Surrogate-model predictions

diamond cubic silicon in Fd-3m, Si-F pair (Siᵢ–Fᵢ) by ML-predicted HSE06 -> binding energy of the complex (Fermi energy at the conduction band edge, isolated defects minus complex) 1.61 eV
theta-alumina, vacancy-Nb pair (V_Al–Nb_Al) by ML-predicted HSE06 (remark: shallow levels aren't counted) -> donor level (0/+1) above Ev 0.86 eV
2H-aluminum nitride, Sn-P pair (Sn_Al–P_Al) by ML-predicted HSE06 -> binding energy of the complex (Fermi energy at the conduction band edge, isolated defects minus complex) 0.54 eV
monoclinic hafnium oxide in P2₁/c, Li-Re pair (Liᵢ–Re_Hf) by ML-predicted HSE06 -> binding energy of the complex ((Re_Hf-Liᵢ)′ from Re_Hf′′ + Liᵢ•, isolated defects minus complex) 1.09 eV